According to ML-r²SCAN+rVV10, 1L indium monoselenide in contact with Td-MoTe2 has a rigid work of separation of 0.23 J m-2.
According to ML-r²SCAN+rVV10, 1L molybdenum disulfide in contact with cadmium(10-10) has a rigid work of separation of 0.44 J m-2.
According to ML-r²SCAN+rVV10, 1L germanium selenide in contact with osmium(10-10) has a rigid work of separation of 3.71 J m-2.
At the ML-r²SCAN+rVV10 level, 1L tungsten disulfide in contact with hafnium ditelluride shows a rigid work of separation of 0.26 J m-2.